Estimates, from a fitted model

Columns: ML-estimated Debye temperature [K]; ML-estimated energy of formation [eV/atom]; ML-estimated bulk modulus [gigapascals]
TmTaNb: 179, -0.03, 110
Zn₃Bi₂ intermetallic (P3̄m1): 155, -0.02, 46
Ce₃(Si₃Ru₄)₂: 356, -0.8, 160
holmium barium oxide Ho₅Ba₂O₆: 309, -3.0, 90
Br₃Lu: 136, -2.1, 18
TaFePb intermetallic: 242, 0.10, 120
NbCu2: 381, -0.03, 170
Mg(VSi)₆: 660, -0.47, 160
Sr₀.₁₅Er₀.₈₅PO₄: 480, -3.4, 130
NdCu₄Pd₀.₈₅Co₀.₁₅ intermetallic: 286, -0.28, 120
Ba3BePtO6: 329, -2.5, 110
tungsten antimonide WSb: 294, 0.08, 140
LuSi4Co (Pbam): 499, -0.52, 130
LuSn3: 181, -0.46, 60
AlPd₂Rh intermetallic: 328, -0.58, 190
Yb₂Nb₃P₆Rh₈: 344, -1.0, 200